ML-HSE06 gives a zinc-site vacancy in triclinic AlInZnTe2Se2 in P1, No. 1 (remark: further charges may be stable) a transition level above valence band (0/-1) of 0.58 eV.
ML-r²SCAN with HSE06 band edges predicts that N on O's site in Cs5BiMo4O16 in C2/c (remark: further charges may be stable) has a transition level above valence band (0/-1) of 1.80 eV.
ML-HSE06 gives potassium substituting for barium in triclinic Li2BaSiSe2S4 in P-1, No. 2 (remark: further charges may be stable) a transition level above valence band (0/-1) of 0.35 eV.
ML-DD-RSH-CAM gives interstitial fluorine in monoclinic AgSeO3F in P2_1, No. 4 (remark: further charges may be stable) a transition level above valence band (0/-1) of 2.54 eV.
ML-HSE06 predicts that fluorine substituting for sulfur in rhombohedral TaLiS3 in R-3, No. 148 (remark: further charges may be stable) has a transition level above valence band (0/-1) of 2.11 eV.
ML-HSE06 gives aluminum substituting for titanium in monoclinic TiMg3BaN4 in Cm, No. 8 (remark: further charges may be stable) a transition level above valence band (0/-1) of 0.45 eV.
ML-r²SCAN with HSE06 band edges gives nitrogen substituting for oxygen in monoclinic Ga2BaGe2O8 in P2_1/c, No. 14 (remark: further charges may be stable) a transition level above valence band (0/-1) of 3.14 eV.
ML-r²SCAN+rVV10 with HSE06 band edges gives arsenic substituting for selenium in monoclinic ordered WSe0.5S1.5 in Pm, No. 6 (remark: further charges may be stable) a transition level above valence band (0/-1) of 0.05 eV.
ML-r²SCAN with HSE06 band edges predicts that a sulfur-site vacancy in triclinic TeMo3S4 in P-1, No. 2 (remark: further charges may be stable) has a transition level above valence band (0/-1) of 0.58 eV.
ML-HSE06 predicts that nitrogen substituting for tellurium in rhombohedral gallium germanium telluride in R-3m, No. 166 (remark: further charges may be stable) has a transition level above valence band (0/-1) of 0.04 eV.
ML-DD-RSH-CAM gives the hydrogen interstitial in orthorhombic Ti2CaO5 in Pbam, No. 55 (remark: further charges may be stable) a transition level above valence band (0/-1) of 4.99 eV.
ML-r²SCAN with HSE06 band edges predicts that a carbon-site vacancy in orthorhombic C10H10F6N2Ti in Ibam, No. 72 (remark: further charges may be stable) has a transition level above valence band (0/-1) of 3.56 eV.